ML estimates for known or invented materials (not first-principles results)

Calculations on CsRbSnY (C2/c) with ML-r2SCAN+rVV10 yield an estimated energy gap of 0.00 eV.
Calculations on CuKTe3Zr (C2/m) with ML-r2SCAN+rVV10 yield a K0 of 30.6 GPa.
Calculations on N2TaZn (P3m1) with ML-PBEsol yield an estimated energy gap of 0.00 eV.
With ML-r2SCAN+rVV10, we obtain for the (10-12) surface of Rb4InHf2SnTaO12 (P3m1) a surface energy of 1.26 J/m².
Calculations on CdCoCrF11Li (C2/c) with ML-HSE06 yield an estimated energy gap of 2.05 eV.
With ML-r2SCAN, we obtain for FrO6UV (Imma) a formation energy per atom of -2.88 eV/atom.
With ML-r2SCAN, we obtain for amorphous Al70Ba17Nb13 oxide (remark: a learned potential made the glass) a low-frequency dielectric constant of 10.6.
Calculations on AlSiSr (P-6m2) with ML-r2SCAN yield an intrinsic resistivity at 300 K of 55 μΩ cm.
With ML-r2SCAN with hybrid band edges, we obtain for the GaN–a-LaLuO3 interface (remark: a learned potential made the glass; this method failed a lab check) a conduction band offset (LaLuO3 relative to GaN) of 1.59 eV.
With ML-r2SCAN+D3, we obtain for melt-quenched amorphous As-Se-Sb (43 at.% Se and 5 at.% Sb, balance As) (remark: a learned potential made the glass) an estimated E_gap (excl. tail states) of 1.52 eV.
With ML-r2SCAN, we obtain for the (0 0 1) face of Al2B4Cr3 (Immm) a work function of 3.83 eV.
Calculations on NaH3F4 (R-3c) with ML-r2SCAN yield an electron effective mass of 0.61 mₑ.
With ML-HSE06, we obtain for BGaO3 (C2/m) an electronic dielectric constant of 3.21.
With ML-r2SCAN, we obtain for In2La8Zn (C2/m) an estimated energy gap of 0.00 eV.
Calculations on the (100) surface of HoCr4Ag8 (I4/mmm) with an ML model of the study of adsorption in HSE06+D4 (starting from r2SCAN's structures) yield an O adsorption energy (HSE06+D4) of -1.38 eV.
With ML-r2SCAN+rVV10, we obtain for CaCN2 (calcium carbodiimide) (Pnnm) a modulus of rigidity (G) of 23.7 GPa.
With ML-HSE06+SOC, we obtain for InAs0.3125P0.6875/GaAs0.375Sb0.625 on InP(001) (remark: this method failed a lab check) a conduction band discontinuity ΔEc (positive if higher in GaAs0.375Sb0.625) of 0.37 eV.
Calculations on BL Ca2N with ML-r2SCAN+rVV10 (remark: this method failed a lab check) yield an interfacial work of separation of 0.504 J/m².
With ML-r2SCAN+U and HSE06, we obtain for MgO6VY2 (P2_1/c) an electronic dielectric constant of 4.32.
Calculations on crystalline Mo3AlC4 on amorphous HfO2 with ML-r2SCAN (remark: a learned potential made the glass; this method failed a lab check) yield an effective work function of 4.03 eV.
With ML-r2SCAN, we obtain for the V3Pd/In2AsP (001) interface an energy per unit interface area of 0.19 J/m².
With ML-r2SCAN+U and HSE06, we obtain for MgZrF6 (R-3) an electronic dielectric constant of 1.98.
Calculations on AsSbSr3 (Pmmn) with ML-r2SCAN yield an electron effective mass of 0.41 mₑ.
Calculations on a N atom occupying a Se lattice site (N_Se) in ordered Hg0.25Zn0.75Se (Pmn2_1) with an ML model of the study of a defect (r2SCAN+rVV10, against HSE06's band edges) (remark: further charges may be stable) yield a defect formation energy at mid-gap under the most favorable growth conditions of 3.12 eV.
With ML-r2SCAN+rVV10, we obtain for the (010) surface of C16H6S6 (C2/c) an ionization potential (IP) of 5.06 eV.
With ML-r2SCAN, we obtain for Ge2SbTi5 (I4/mcm) a ħω_p of 2.35 eV.
Calculations on Cu4In5La2Pd6 (Fmmm) with ML-r2SCAN yield a ħω_p of 3.99 eV.
With ML-HSE06, we obtain for an O-site vacancy (V_O) in CuO8Ta3 (P2_1/c) (remark: further charges may be stable) an ε(−1/0) − Ev of 1.41 eV.
Calculations on the (1 3 1) face of BiLa2Ni2 (Cmmm) with ML-RPBE yield a ΔE_O (RPBE) of -1.59 eV.
Calculations on ordered CaI1.5Br0.5 (C2/m) with ML-r2SCAN+rVV10 yield an electron effective mass of 0.84 mₑ.
With ML-r2SCAN, we obtain for the (1 0 0) face of CsO6SrTbW (F-43m) (remark: 4f levels left out) an ionization potential (IP) of 4.30 eV.
With ML-r2SCAN+rVV10, we obtain for a film of Ba (110) on S-terminated Ti2SC (0001) (remark: this method failed a lab check) an ideal work of separation (W_sep) of 2.15 J/m².